Surrogate-model predictions

cubic LaCd(110) on hexagonal Ti₃Al(0001)
functional: estimated r2SCAN+rVV10
work of separation W_sep: 2.5 J/m^2

rhombohedral PdCoO₂(01-15) on tetragonal BaS₃(001)
functional: estimated r2SCAN+rVV10
remark: this method failed a lab check: work of separation
work of separation W_sep: 1.4 J/m^2

Ce(111) on B-ended MoB2(0001) (rhombohedral MoB2 structure)
functional: estimated r2SCAN+rVV10
remark: this method has passed no lab check, and failed one on pairs that react
work of separation W_sep: 4.2 J/m^2

Pm-3m HoRh(111) on F-43m AlAs(110)
functional: estimated r2SCAN+rVV10
remark: this method failed a lab check: work of separation
work of separation W_sep: 2.4 J/m^2

Fm-3m Rh2P(100) on P4mm BaTiO3(100)
functional: estimated r2SCAN+rVV10
remark: this method failed a lab check: work of separation
work of separation W_sep: 3.2 J/m^2

F-43m GaP(110) on R-3m Cs2O(10-14)
functional: estimated r2SCAN+rVV10
work of separation W_sep: 0.5 J/m^2

orthorhombic PtGe(011) on InSe(0001) [P-6m2]
functional: estimated r2SCAN+rVV10
remark: this method failed a lab check: work of separation
work of separation W_sep: 0.3 J/m^2

Fm-3m CaF2(110) on P-3m1 Ge2Sb2Te5(0001)
functional: estimated r2SCAN+rVV10
work of separation W_sep: 0.3 J/m^2

orthorhombic HfGe₂(001) on hexagonal AuSn(0001)
functional: estimated r2SCAN+rVV10
work of separation W_sep: 2 J/m^2

cubic Si(100) on tetragonal CdGeAs₂(100)
functional: estimated r2SCAN+rVV10
work of separation W_sep: 1.6 J/m^2

tetragonal Ta₂Si(211) on hexagonal Ti₅Si₃(10-11)
functional: estimated r2SCAN+rVV10
work of separation W_sep: 4 J/m^2

tetragonal Ca₄As₂O(001) on rhombohedral CuGaO₂(01-12)
functional: estimated r2SCAN+rVV10
work of separation W_sep: 1 J/m^2

Fddd Ag2SeO4(001) on Pmc21 AlGaN2(010) [wurtzite (10-10)]
functional: estimated r2SCAN+rVV10
work of separation W_sep: 1.7 J/m^2

P-3m1 Ho2O2Se(01-11) on R-3m Bi2GeTe4(0001)
functional: estimated r2SCAN+rVV10
work of separation W_sep: 0.3 J/m^2

hexagonal Nd(0001) on hexagonal Zr(10-11)
functional: estimated r2SCAN+rVV10
work of separation W_sep: 2.6 J/m^2

monoclinic Ir₄Si₅(001) on orthorhombic Na₂PtO₂(011)
functional: estimated r2SCAN+rVV10
remark: this method failed a lab check: work of separation
work of separation W_sep: 1.3 J/m^2